Estimates, from a fitted model

compound | ML-estimated mean atomic volume [Å³]
Mo2BiHf2KO10 = 13.2
Be2LuAs2 = 16.6
Cs2SnBr1.91Cl4.09 = 32
Na4HfH7OF5 = 11.2
CdAl5H6N8 (Fdd2) = 10.6
IrBaSr3O6 = 15.3
Sn3Ga6K10 = 34
Sb13S17Br3 = 25
AgLa2Li2Ge2B = 20
AuLiAl = 15.7
ScGd2CO6 = 12.3
Cs6ZnO4 (P63mc) = 27
Cs2PtN2 = 27
InTeF = 24
NiTlCsF6 = 16.9
GaH5Ba2SF3 = 15.0